Estimates, from a fitted model

For each compound: ML-estimated atomic volume [Å^3]; ML-estimated ΔH_f [eV/atom]; ML-estimated modulus of compression [gigapascals]; ML-estimated highest phonon frequency [cm⁻¹]; ML-estimated Debye θ [K]
HfNb2: 19.5 -0.05 140 218 190
Ti2Hg3Te3MoO16: 14.3 -1.62 56 912 260
Ag4PtSe3O: 19.6 -0.23 60 437 150
AlH10NO2: 9.0 -0.64 15.4 3350 390
Sr3AlBrO4: 17.0 -3.18 78 764 370
Mn3V2H24N8O8: 9.2 -0.88 32.0 2863 380
RbBi0.4In0.6P2O7: 15.2 -2.34 44.5 1182 350
ScTlPd: 19.4 -0.67 102 211 220
Y1.85Tm0.15O3: 14.9 -3.94 147 622 480
Te2In: 33 -0.30 26.5 172 160
I2B: 35 -0.11 11.5 878 120
CaTa2InO7: 12.6 -2.92 146 904 430
Yb4Ti(TeO)4: 21 -2.46 59 512 210
KYbSnS4: 26 -1.37 31.4 366 200
Te3PtCl14: 29 -0.66 12.5 374 150
TlFe2Si2AuF18: 14.3 -2.57 25.5 847 240